Machine-learning estimates, not calculations

crystal, symmetry, case, theory, remark, result
zinc-blende indium phosphide, F-43m, Ga–Sc complex (Ga_P–Sc_In), ML-HSE06 hybrid DFT, shallow levels aren't counted, (4+/2+) level relative to the valence band maximum 0.03 eV
diamond cubic silicon, Fd-3m, Zn–Cl complex (Zn_Si–Cl_i), ML-predicted HSE06 hybrid DFT, -, "pair binding energy (Zn_Si[2−] + Cl_i[+] ⇌ (Zn_Si-Cl_i)[−], isolated defects minus complex) 1.51 eV"
monoclinic hafnium oxide, -, H–Mn complex (H_i–Mn_i), ML-HSE06 hybrid DFT, shallow levels aren't counted, (4+/3+) level relative to the valence band maximum 1.81 eV
bixbyite scandium oxide, -, Li–N complex (Li_Sc–N_O), ML-estimated HSE06 hybrid DFT, -, "pair binding energy (Li_Sc[2−] + N_O[0] ⇌ (Li_Sc-N_O)[2−], isolated defects minus complex) 0.23 eV"
alpha-gallium nitride, -, Se–Zn complex (Se_N–Zn_Ga), estimated HSE06 hybrid DFT, shallow levels aren't counted, (+/0) level relative to the valence band maximum 0.02 eV
CuAu-I ordered As2GaIn, P-4m2, "Se–As complex (Se_As–As_i), an ordered alloy", ML-predicted HSE06 hybrid DFT, shallow levels aren't counted, (2+/0) level relative to the valence band maximum 0.46 eV
2H-tungsten disulfide, -, complex of a substitutional La impurity at the W site and interstitial vanadium, ML-estimated HSE06 hybrid DFT, shallow levels aren't counted, (+/0) level relative to the valence band maximum 0.34 eV
α-tin monoxide, P4/nmm, Mg–vacancy complex (Mg_Sn–V_Sn), estimated HSE06 hybrid DFT, shallow levels aren't counted, (0/2−) level relative to the valence band maximum 0.04 eV
bixbyite In2O3, Ia-3, Ga on In's site next to Mn on In's site, ML-HSE06 hybrid DFT, -, "pair binding energy (Ga_In[0] + Mn_In[0] ⇌ (Ga_In-Mn_In)[0], isolated defects minus complex) 0.01 eV"
silica, P3221, "H diffusing interstitially, α-quartz, charge state -1", ML-estimated r2SCAN meta-GGA, -, migration barrier 0.73 eV
3C-SiC, F-43m, "Mo on Si's site next to vanadium (V, which isn't a vacancy) on Si's site", ML-HSE06 hybrid DFT, -, "pair binding energy (neutral defects, isolated defects minus complex) 0.49 eV"
silicon nitride, P63/m, "Ti diffusing interstitially, β-phase, charge state 0", estimated r2SCAN meta-GGA, -, migration barrier 0.62 eV